Estimates for ideal, clean interfaces

film of Ru₅Si₃(010) on NbGa₃(001) / ML-r2SCAN+rVV10 / work of separation 3.8 J/m²
film of Ni₂B(110) on TiSb₂(112) / ML-r2SCAN+rVV10 / work of separation 3.1 J/m²
film of Pd₇Se₂(001) on ScVO₄(101) / ML-r2SCAN+rVV10 (remark: this method failed a lab check: work of separation) / work of separation 0.9 J/m²
film of Mg(101̄1) on FeCo(110) / ML-r2SCAN+rVV10 / work of separation 2.7 J/m²
film of CaGeN₂(110) on TlErS₂(0001) / ML-r2SCAN+rVV10 / work of separation 0.4 J/m²
film of In₆S₇(001) on BaO₂(001) / ML-r2SCAN+rVV10 / work of separation 0.4 J/m²
film of TbHg(111) on Ti₂AlC(0001) / ML-r2SCAN+rVV10 / work of separation 3 J/m²
film of ZrRu(110) on Y₂C(0001) / ML-r2SCAN+rVV10 / work of separation 2.8 J/m²